formula, symmetry, system, method, remark, result
TiMg, "Pm-3m, #221", "Mg_i diffusion, path: the easiest", ML-r2SCAN on a learned potential's paths, -, migration barrier 0.01 eV
"LuPt/hafnium oxide, with 7 interfacial O atoms per nm²", -, -, ML-r²SCAN, a learned potential made the glass, rigid work of separation 4.02 J/m2